At the ML-r²SCAN with HSE06 band edges level, interstitial Os in InAl3P4 [P-43m] (in the growth that favours it most) (remark: further charges may be stable) shows a formation energy with Fermi level in mid gap of 4.02 eV.
At the ML-r²SCAN+rVV10 with HSE06 band edges level, Br incorporated on the Se sublattice in Mg<sub>4</sub>BeSe<sub>5</sub> [I-4] (in the growth that favours it most) (remark: further charges may be stable) shows a formation energy with Fermi level in mid gap of -0.02 eV.
At the ML-r²SCAN with HSE06 band edges level, F incorporated on the O sublattice in CaMoO<sub>4</sub> [C2/m] (in the growth that favours it most) (remark: further charges may be stable) shows a formation energy with Fermi level in mid gap of 0.54 eV.
According to ML-r²SCAN with HSE06 band edges, Ni incorporated on the Li sublattice in Li<sub>5</sub>MgZnAs<sub>3</sub> [Cmcm] (in the growth that favours it most) (remark: further charges may be stable) has a formation energy with Fermi level in mid gap of 1.15 eV.
At the ML-r²SCAN+rVV10 with HSE06 band edges level, B vacancy in BaB2S4 [Cccm] (in the growth that favours it most) (remark: further charges may be stable) shows a formation energy with Fermi level in mid gap of 1.99 eV.
According to ML-r²SCAN with HSE06 band edges, S on the Sr site in Sr<sub>2</sub>WO<sub>4</sub>S [Pna2<sub>1</sub>] (in the growth that favours it most) (remark: further charges may be stable) has a formation energy with Fermi level in mid gap of 2.39 eV.
At the ML model of the study of a defect (r²SCAN, against HSE06's band edges) level, Ni in an interstitial position in Cu<sub>2</sub>BeSiTe<sub>4</sub> [I-4] (remark: further charges may be stable) shows a defect's formation energy in mid-gap, under the growth that favours it of 1.62 eV.
According to ML-r²SCAN with HSE06 band edges, a Ca vacancy defect in CaCd<sub>2</sub>SnS<sub>4</sub> [P3<sub>1</sub>21] (in the growth that favours it most) (remark: further charges may be stable) has a formation energy with Fermi level in mid gap of -0.01 eV.
At the ML model of the study of a defect (r²SCAN+rVV10, against HSE06's band edges) level, Ga in an interstitial position in GeAsSe [Pnna] (remark: further charges may be stable) shows a defect's formation energy in mid-gap, under the growth that favours it of 2.05 eV.
At the ML-r²SCAN+rVV10 with HSE06 band edges level, Se incorporated on the P sublattice in GeP [C2/m] (in the growth that favours it most) (remark: further charges may be stable) shows a formation energy with Fermi level in mid gap of 0.86 eV.
According to ML-r²SCAN+rVV10 with HSE06 band edges, a B_i center in monoclinic Ba2ZnB2S6 [C2/m] (at the defect's most favorable μ limit) (remark: further charges may be stable) has a formation energy with Fermi level in mid gap of 2.39 eV.
According to ML-r²SCAN with HSE06 band edges, vanadium incorporated on the Ag sublattice in AgInS<sub>2</sub> [Pna2<sub>1</sub>] (in the growth that favours it most) (remark: further charges may be stable) has a formation energy with Fermi level in mid gap of 0.95 eV.
At the ML model of the study of a defect (r²SCAN+rVV10, against HSE06's band edges, with one trapped carrier's self-interaction removed) level, Eu incorporated on the Pb sublattice in PbPtBr<sub>6</sub> [C2/c] (remark: further charges may be stable) shows a defect's formation energy in mid-gap, under the growth that favours it of 0.23 eV.
At the ML model of the study of a defect (r²SCAN, against HSE06's band edges) level, F on S's site in MgCdBe2S4 [I-4] (remark: further charges may be stable) shows a defect's formation energy in mid-gap, under the growth that favours it of 1.48 eV.
According to ML-r²SCAN with HSE06 band edges, Li in an interstitial position in SrZn<sub>2</sub>O<sub>3</sub> [Immm] (in the growth that favours it most) (remark: further charges may be stable) has a formation energy with Fermi level in mid gap of 1.08 eV.
According to ML-r²SCAN with HSE06 band edges, an O vacancy defect in Mg<sub>2</sub>SiO<sub>4</sub> [Pnma] (in the growth that favours it most) (remark: further charges may be stable) has a formation energy with Fermi level in mid gap of 1.71 eV.
At the ML-r²SCAN with HSE06 band edges level, Mo incorporated on the Al sublattice in Ca<sub>3</sub>Al<sub>2</sub>N<sub>4</sub> [C2/c] (in the growth that favours it most) (remark: further charges may be stable) shows a formation energy with Fermi level in mid gap of 1.48 eV.
According to ML-r²SCAN with HSE06 band edges, Co incorporated on the In sublattice in InTaO<sub>4</sub> [P2/c] (in the growth that favours it most) (remark: further charges may be stable) has a formation energy with Fermi level in mid gap of 0.65 eV.
At the ML-r²SCAN+rVV10 with HSE06 band edges level, a Se vacancy defect in Hg<sub>3</sub>Se<sub>2</sub>Cl<sub>2</sub> [I2<sub>1</sub>3] (in the growth that favours it most) (remark: further charges may be stable) shows a formation energy with Fermi level in mid gap of 0.89 eV.
According to an ML model of the study of a defect (r²SCAN+rVV10, against HSE06's band edges), interstitial K in Bi2Te2Se [R-3m] (remark: further charges may be stable) has a defect's formation energy in mid-gap, under the growth that favours it of 1.30 eV.
According to ML-r²SCAN+rVV10 with HSE06 band edges, Sn on Li's site in Li2SnTeS2 [Imm2] (in the growth that favours it most) (remark: further charges may be stable) has a formation energy with Fermi level in mid gap of 0.93 eV.
According to ML-r²SCAN with HSE06 band edges, Co incorporated on the In sublattice in Bi<sub>3</sub>InO<sub>6</sub> [R-3] (in the growth that favours it most) (remark: further charges may be stable) has a formation energy with Fermi level in mid gap of 0.16 eV.
According to ML-r²SCAN with HSE06 band edges, Li incorporated on the Ca sublattice in Ca<sub>2</sub>SiO<sub>4</sub> [P2<sub>1</sub>/c] (in the growth that favours it most) (remark: further charges may be stable) has a formation energy with Fermi level in mid gap of -0.42 eV.